Throughout this document, values are a machine-learned model's estimates of what the named functional would produce, not calculations or measurements. Some random noise has been added.

The predicted interfacial work of separation (both surfaces relaxed, impurity retained by the one that binds it more strongly) for the Cu(111)/Ti-ended Ti2SC(0001) (211 MAX structure) interface with 4.8e14 S atoms per square centimetre (remark: this method has passed no lab check, and failed one on pairs that react), using ML-estimated r2SCAN+rVV10, is 1.3 J/m².
In this work, the interfacial work of separation (both surfaces relaxed, impurity retained by the one that binds it more strongly) for the W(110)/rock salt-type HfN(110) stack with P at a dose of 1.0e15 cm^-2 between the layers (remark: not checked against measurements) at the ML-estimated r2SCAN level is 2.7 J/m2.
The ML-estimated r2SCAN functional places the relaxed interfacial work of separation for TaN(10-10) (tungsten carbide structure) coated with Ru(0001), with a sheet density of 1.3e15 B atoms per cm² at the boundary (remark: not checked against measurements) at about 2.8 J/m².
The ML-estimated r2SCAN number for the relaxed film-substrate work of separation of an interface holding Al at an areal density of 1.7 nm^-2 between Cd(0001) and LaOBr(001) (matlockite structure) (remark: not checked against measurements) is 0.07 J/m².
We consider Pt(001) bonded to SrF2(111) (fluorite structure) with 13.0 atoms of B per square nanometre in between (remark: not checked against measurements), for which the ML-estimated r2SCAN interfacial work of separation (both surfaces relaxed, impurity retained by the one that binds it more strongly) is 0.30 J/m².
Property: work of separation; system: the interface between Au(111) and HfN(110) (rock salt structure) containing H at a dose of 4.2e14 cm^-2 (remark: this method has passed no lab check, and failed one on pairs that react); ML-estimated r2SCAN+rVV10 value: about 2.0 J/m2.
Property: work of adhesion (energy per area to part the interface into relaxed surfaces, leaving the impurity where the energy is lower); system: AlF3(01-12) (rhombohedral trifluoride structure) covered first with 6.7e14 C atoms per square centimetre and then with Au(001) (remark: this method failed a lab check: a work of adhesion's change between two substrates); ML-estimated r2SCAN+rVV10 value: 0.59 J/m².
With the ML-estimated r2SCAN+rVV10 functional, the film-substrate work of separation (including relaxation, with the impurity remaining on the surface where it is more stable) for the Co(0001)/VB(111) (CrB structure) junction incorporating F at a coverage of 1/3 ML (remark: this method has passed no lab check, and failed one on pairs that react) works out to 1.51 J/m2.
For BaO-ended cubic perovskite-type BaTiO3(001) coated with TiN(001), with a sheet density of 1.3e15 C atoms per cm² at the boundary (remark: not checked against measurements), ML-estimated r2SCAN gives the interfacial work of separation as 0.1 J/m².
The ML-estimated r2SCAN+rVV10 result for the relaxed film-substrate work of separation of Ta(110) on TiAl-ended Ti3AlN(001) (antiperovskite structure) with 7.4e14 atoms/cm² of F between them (remark: this method has passed no lab check, and failed one on pairs that react) is 1.6 J/m².
The ML-estimated r2SCAN+rVV10 data give the relaxed separation energy per unit area for a layer of Sn(100) on a substrate of anti-anatase-type Mo2N(100) with B at an areal density of 7.9 nm^-2 sandwiched between them (remark: this method has passed no lab check, and failed one on pairs that react) as 1.6 J/m².
ML-estimated r2SCAN work of separation (relaxed, with the impurity staying on whichever surface gives the lower energy) for the Pb(111)/rock salt-type MgO(110) stack with 10.0 F atoms per square nanometre between the layers (remark: not checked against measurements): 2.16 J/m².
